Calculated results with some random noise added

We ran approximate HSE06 on a pair made of Sc replacing Hf and F at an interstitial site in monoclinic hafnia (P2_1/c) (remark: Sc_Hf–F_i(0) can rearrange into a lower defect; the host may rearrange around Sc_Hf–F_i(0); the host may rearrange around Sc_Hf–F_i(-1); Sc_Hf–F_i can rearrange into a lower defect) and found that its transition level above valence band (0/-1) is 1.43 eV.